Estimates for ideal, clean interfaces

estimated r2SCAN+rVV10 predicts that Ge2Sb2Te5(0001) (P-3m1) grown on CaAgP(10-10) (P-62m) has a work of separation of 0.85 J/m2.